# Values estimated by a neural network for possibly hypothetical materials (not calculations)

With ML-DFT (r2SCAN), we obtain for SrLa3N [Pm-3m, No. 221] a real part of the dielectric function at 633 nm of -6.2.